Machine-learning estimates, not calculations

ML-predicted r2SCAN+rVV10 gives the SmRh(111)/Sc$_{3}$InN(111) interface a W$_{sep}$ of 3.1 J/m².
ML-predicted r2SCAN+rVV10 predicts that the Pt$_{2}$Si$_{3}$(10$\bar{1}$0)/NdCd(100) interface has a W$_{sep}$ of 3.1 J/m².
ML-predicted r2SCAN+rVV10 predicts that the TiW(100) [bcc (100)]/Pb(100) interface has a W$_{sep}$ of 2.2 J/m².
ML-predicted r2SCAN+rVV10 predicts that the Al(100)/MgAl$_{2}$O$_{4}$(100) interface (remark: this method failed a lab check: work of separation) has a W$_{sep}$ of 1.9 J/m².
ML-predicted r2SCAN+rVV10 predicts that the hexagonal Co(10$\bar{1}$0)/TaC(100) interface has a W$_{sep}$ of 2.8 J/m².
ML-predicted r2SCAN+rVV10 predicts that the hexagonal La(0001)/hexagonal ZnS(0001)A interface (remark: this method failed a lab check: work of separation) has a W$_{sep}$ of 1.8 J/m².
ML-predicted r2SCAN+rVV10 gives the TbMg(110)/MgF$_{2}$(100) interface (remark: this method failed a lab check: work of separation) a W$_{sep}$ of 1 J/m².
ML-predicted r2SCAN+rVV10 predicts that Pb(001) on an AlF$_{3}$(01$\bar{1}$2) (rhombohedral trifluoride structure) substrate (remark: this method failed a lab check: a work of adhesion's change between two substrates) has a W$_{sep}$ of 0.3 J/m².
ML-predicted r2SCAN+rVV10 predicts that the Mo$_{2}$C(101)/Tl(0001) interface has a W$_{sep}$ of 2 J/m².
ML-predicted r2SCAN+rVV10 gives the ThRh$_{3}$(110)/CoGa(110) interface a W$_{sep}$ of 4.2 J/m².
ML-predicted r2SCAN+rVV10 predicts that the Be(0001)/NaI(110) interface (remark: this method failed a lab check: work of separation) has a W$_{sep}$ of 0.3 J/m².
ML-predicted r2SCAN+rVV10 gives the AlAsO$_{4}$(0001)/K$_{2}$SiF$_{6}$(111) interface a W$_{sep}$ of 0.6 J/m².
ML-predicted r2SCAN+rVV10 gives Pm-3m TmAu(111) on Fd-3m SrPd2(111) a W$_{sep}$ of 2.3 J/m².
ML-predicted r2SCAN+rVV10 predicts that the MoP(10$\bar{1}$0)/Cu$_{2}$HgSiSe$_{4}$(010) interface (remark: this method failed a lab check: work of separation) has a W$_{sep}$ of 0.9 J/m².
ML-predicted r2SCAN+rVV10 gives the Pb$_{3}$O$_{4}$(100)/AlGaAs$_{2}$(100) [zincblende (110)] interface a W$_{sep}$ of 1.5 J/m².
ML-predicted r2SCAN+rVV10 predicts that Ba(110) on V2C(110) (ζ-Fe2N structure) (remark: this method has passed no lab check, and failed one on pairs that react) has a W$_{sep}$ of 2 J/m².
ML-predicted r2SCAN+rVV10 predicts that the CoB(210)/BaSrTi$_{2}$O$_{6}$(110) [perovskite (100)] interface (remark: this method failed a lab check: work of separation) has a W$_{sep}$ of 1.6 J/m².
ML-predicted r2SCAN+rVV10 gives C2/m Ni3Sn4(001) on Pm-3m YPd3(110) a W$_{sep}$ of 2.8 J/m².
ML-predicted r2SCAN+rVV10 predicts that the CdSnAs$_{2}$(100)/CuGaO$_{2}$(01$\bar{1}$2) interface has a W$_{sep}$ of 0.6 J/m².
ML-predicted r2SCAN+rVV10 gives the Ta$_{2}$Se(001)/CsGeI$_{3}$(11$\bar{2}$0) interface (remark: this method failed a lab check: work of separation) a W$_{sep}$ of 0.2 J/m².
ML-predicted r2SCAN+rVV10 gives the Cu$_{3}$Al(001)/TiSb$_{2}$(101) interface a W$_{sep}$ of 2 J/m².
ML-predicted r2SCAN+rVV10 predicts that the ZnGa$_{2}$O$_{4}$(110)/Ca$_{3}$BiN(100) interface has a W$_{sep}$ of 1.9 J/m².
ML-predicted r2SCAN+rVV10 gives Pd(111) on a N-terminated TaN(10$\bar{1}$2) (tungsten carbide structure) substrate (remark: this method has passed no lab check, and failed one on pairs that react) a W$_{sep}$ of 2.4 J/m².
ML-predicted r2SCAN+rVV10 gives I4/mcm Co2B(110) on Pm-3m ZrRh3(110) a W$_{sep}$ of 4.1 J/m².
ML-predicted r2SCAN+rVV10 predicts that the RbCaF$_{3}$(100)/AlSb(100) interface has a W$_{sep}$ of 0.9 J/m².
ML-predicted r2SCAN+rVV10 predicts that P63/mmc Tb(10-11) on P4/mmm TaRu(101) has a W$_{sep}$ of 3.2 J/m².
ML-predicted r2SCAN+rVV10 predicts that the LuIr$_{2}$(111)/WSi$_{2}$(001) interface has a W$_{sep}$ of 4.8 J/m².
ML-predicted r2SCAN+rVV10 predicts that Pm-3m TiIr3(111) on P6422 TaSi2(10-11) has a W$_{sep}$ of 4.5 J/m².
ML-predicted r2SCAN+rVV10 predicts that the MoP(10$\bar{1}$1)/Si$_{2}$N$_{2}$O(010) interface (remark: this method failed a lab check: work of separation) has a W$_{sep}$ of 2.4 J/m².
ML-predicted r2SCAN+rVV10 gives the Ni(110)/MoSi$_{2}$(001) interface a W$_{sep}$ of 4.4 J/m².
ML-predicted r2SCAN+rVV10 predicts that Hf(0001) on a ZrN(001) (rock salt structure) substrate (remark: this method has passed no lab check, and failed one on pairs that react) has a W$_{sep}$ of 2.9 J/m².
ML-predicted r2SCAN+rVV10 predicts that Fm-3m YH2(111) on Imma BaAg2(112) has a W$_{sep}$ of 1 J/m².